Estimates only: a machine-learned model predicted what each named method would give, and no value below is a calculation or measurement. Some random noise has been added.

The pair binding energy (energy of the isolated neutral defects minus that of the neutral pair) obtained with ML-predicted HSE06 for H substituting for O and the Mn_Ge substitutional defect side by side in GeO2 (P42/mnm) is 0.5 eV.
When a complex of the Ni-on-Si substitution and the As-on-C substitution at nearest-neighbour separation in 4H-SiC is treated with ML-predicted HSE06, the pair binding energy (energy of the isolated neutral defects minus that of the neutral pair) is 3.89 eV.
Checked the ML-predicted HSE06 binding energy (neutral pair relative to its separate neutral parts, positive if bound) for the 1NN complex of one Mn atom adsorbed on the sheet with Br substituting for S in monolayer WS2 and got 2.0 eV.
Turning to an extra Cu atom between lattice sites in the first coordination shell of an interstitial vanadium atom in wurtzite BeO, the ML-predicted HSE06 binding energy (neutral pair relative to its separate neutral parts, positive if bound) amounts to 0.0 eV.
For GeO2 (P42/mnm) containing one P atom in place of a host O atom and the S_i defect as nearest neighbours, the binding energy (neutral pair relative to its separate neutral parts, positive if bound) at the ML-predicted HSE06 level of theory is 1.6 eV.
The predicted pair stabilization energy (energy saved by combining two neutral defects into a neutral complex) for the first-neighbour pair formed by a single Sb atom replacing C and the Zr_i defect in 4H-SiC, using ML-predicted HSE06, is 0.7 eV.
Applied to Ag at an interstitial site captured by a vacant N site in β-Si3N4 (remark: all defects neutral), ML-predicted HSE06 gives the binding energy as 2.9 eV.
With exchange and correlation described by ML-predicted HSE06, the pairwise binding energy for Y occupying one Mo site as a nearest neighbour of Se substituting for S in monolayer MoS2 (remark: all defects neutral) is -0.1 eV.
In this work, the neutral-pair binding energy for a complex of the O vacancy and interstitial Mn at nearest-neighbour separation in cuprite Cu2O at the ML-predicted HSE06 level is 1.40 eV.
System: the nearest-neighbour configuration of one Mo atom in an interstitial position and the Nb interstitial in 4H-SiC; functional: ML-predicted HSE06; binding energy (neutral pair relative to its separate neutral parts, positive if bound): 2.70 eV.
The value we adopt for the ML-predicted HSE06 pair dissociation energy (energy needed to split the neutral pair into isolated neutral defects) of the nearest-neighbour pair of an extra Ta atom between lattice sites and one Re atom in place of a host Ga atom in zinc-blende GaAs is 1.8 eV.
